Estimated by a model fitted to DFT

m-hafnium dioxide, substitutional B impurity at the Hf site complexed with an O vacancy | ML-predicted DFT-HSE06 (remark: shallow levels aren't counted) | transition level above valence band (-2/-3): 5.31 eV
α-aluminium oxide [R-3c], substitutional P impurity at the O site complexed with a substitutional Sc impurity at the Al site | estimated DFT-HSE06 (remark: shallow levels aren't counted) | transition level above valence band (+2/+1): 2.12 eV